Estimates, from a fitted model

For each compound: ML-estimated elastic constant C12 [gigapascals]; ML-estimated formation enthalpy [eV/atom]; ML-estimated melting point [kelvins]
Br8 Co3 Zn1, 19.2, -0.81, 729
Mo3Sb6.03Te0.97, 74, -0.16, 1455
HoSe0.994O0.006, 20.1, -2.07, 2424
O1 Zn2, 69, -0.97, 1158
VAs0.1992Si0.6308, 103, -0.60, 2025
TlCd0.95Ba0.05F3, 36.7, -2.20, 948
F2 Sr2 Te1, 26.2, -3.32, 1610
Ni1 Ta1, 175, -0.26, 1843
ZrIn5Rh, 57, -0.46, 1303
Y3H4C10S4, 35.7, -0.43, 1027
Ge0.97Cu0.03, 42.9, 0.04, 792
Mn1.62Co1.38TeO6, 108, -1.60, 1552
Gd3 Os3 S2 Si1, 85, -1.01, 2085
Fe2.925Ca0.081Mg0.069Al1.9Si2.82Sn0.18O12, 111, -2.72, 1714
Ag1 Ce1 Cl6 Cs2, 13.7, -2.21, 986
YCo2B2C, 144, -0.49, 1937
LuTi2.99Zr0.01, 66, -0.03, 1729
Ir5 Ta2, 240, -0.66, 2901
BaPdF6, 36.5, -2.55, 905
Cd1 H3 Tl1, 18.8, 0.17, 401
KI0.7Cl0.3, 5.7, -1.86, 943
ordered Cs0.5Rb0.5Cl, 7.9, -2.27, 895
Pt0.8Rh0.2, 223, 0.03, 1820
Ca3 Ge2 O7, 63, -2.79, 1744